# Properties predicted by machine learning for possibly hypothetical materials

ML-r2SCAN predicts that Ta2GaF11(010) surface in Ibam, orthorhombic has an IP of 7.7 eV.
ML-r2SCAN+rVV10 gives ZnBi2O4 in P2_1/c, monoclinic a hole effective mass of 2.8 m_e.
an ML model of the study of adsorption in HSE06 (starting from r2SCAN+rVV10's structures) predicts that Sc2CdS4(010) surface in Cmcm, orthorhombic has an adsorption energy E_ads of CO calculated with the HSE06 hybrid functional of -0.4 eV.
ML-r2SCAN with HSE06 band edges predicts that Al on Be's site in HgBeSe2 in Pna21 (remark: further charges may be stable) has a charge-state transition level (+/0) referenced to the VBM of 1.9 eV.
ML-r2SCAN predicts that amorphous Hf39Al36Y25 oxide (remark: a learned potential made the glass) has a static k value of 16.
ML-r2SCAN+rVV10 predicts that CsI7 in Cmcm, orthorhombic has an electron effective mass of 0.7 m_e.
ML-r2SCAN predicts that W3Ni/Al2O3, with 4.5 interfacial O atoms per nm² (remark: a learned potential made the glass; this method failed a lab check) has an effective work function (EWF) of 4.5 eV.
an ML model of a dielectric-dependent hybrid with spin–orbit coupling gives the interface of β-(AlxIn1−x)2O3 (x = 0.75) with β-AlInxGa1−xO3 (x = 0.5) grown on β-Ga2O3(010) (remark: this method failed a lab check) a conduction band offset (β-AlIn0.5Ga0.5O3 relative to β-Al1.5In0.5O3) of -0.8 eV.
ML-r2SCAN gives Ta2AlN3 in P-6m2, hexagonal a shear modulus μ of 222 GPa.
ML-r2SCAN+rVV10 predicts that Ba2SbO2SBr in C2, monoclinic has an electron effective mass of 0.9 m_e.
an ML model of a dielectric-dependent hybrid with spin–orbit coupling predicts that the interface of PbSnO3 with PbHfxGe1−xO3 (x = 0.25) grown on LSAT(001) (remark: this method failed a lab check) has a conduction band offset (PbHf0.25Ge0.75O3 relative to PbSnO3) of 0.1 eV.
ML-HSE06 predicts that BaRh2O(OF)6·2H2O in P-1, triclinic has a predicted band-gap energy of 1.7 eV.
an ML model of the study of a defect (r2SCAN, against HSE06's band edges) predicts that Tm at the Cu position in ZnCu<sub>2</sub>GeTeS<sub>3</sub> in Cm, monoclinic (remark: further charges may be stable) has a defect formation enthalpy at mid-gap EF under the growth conditions most favourable to the defect of 2.9 eV.
ML-r2SCAN+rVV10 with HSE06 band edges predicts that a film of tetragonal CuInS2(101) on orthorhombic Ca2SiO4(100) has a valence band offset (CuInS2 relative to Ca2SiO4) of 1.9 eV.
ML-r2SCAN gives In4Sc3Se9 in C2, monoclinic a K0 of 39 GPa.
ML-r2SCAN gives the (102) surface of NaCdH2NO5 in Amm2 (from the bulk band edges) an IP of 6.3 eV.